Estimated by a model fitted to DFT

* BaPd(010) on top of V2GaC(0001): ML-estimated r²SCAN+rVV10 work of separation 1.66 J/m²
* ZrTe2(0001) on top of Rb2HgO2(001): ML-estimated r²SCAN+rVV10 (remark: this method failed a lab check: work of separation) work of separation 0.26 J/m²
* P-3m1 CaO2H2(0001) on R-3c Al2O3(0001): ML-estimated r²SCAN+rVV10 work of separation 1.22 J/m²
* Pm-3m K3AuO(110) on F-43m LiZnN(110): ML-estimated r²SCAN+rVV10 work of separation 0.96 J/m²
* Cmcm TiSi2(010) on Fm-3m BaO(100): ML-estimated r²SCAN+rVV10 (remark: this method failed a lab check: work of separation) work of separation 1.08 J/m²
* ScPt(110) on top of GdAlO3(001): ML-estimated r²SCAN+rVV10 (remark: this method failed a lab check: work of separation) work of separation 1.53 J/m²
* ZnFe2O4(111) on top of RuP2(001): ML-estimated r²SCAN+rVV10 work of separation 1.56 J/m²
* P63/mmc La(0001) on R-3m NaRhO2(0001): ML-estimated r²SCAN+rVV10 (remark: this method failed a lab check: work of separation) work of separation 1.53 J/m²
* Pd(110) on top of MnAl(001): ML-estimated r²SCAN+rVV10 work of separation 4.79 J/m²
* ε-GaSe(0001) on top of BaAu2P4(001): ML-estimated r²SCAN+rVV10 work of separation 0.24 J/m²
* Pnma ZrGe(001) on Pm-3m SrMg(110): ML-estimated r²SCAN+rVV10 work of separation 1.57 J/m²
* ZrMo2(111) on top of Li2S(111): ML-estimated r²SCAN+rVV10 (remark: this method failed a lab check: work of separation) work of separation 1.16 J/m²